{"formula": "AlAs (110)/RbTmO₂ (0001) stack", "xc": "ML-r2SCAN+rVV10", "remark": "this method failed a lab check", "work of separation [J/m²]": 0.29}
{"formula": "Sn (110)/AlSb (110) stack", "xc": "ML-r2SCAN+rVV10", "remark": "this method failed a lab check", "work of separation [J/m²]": 0.91}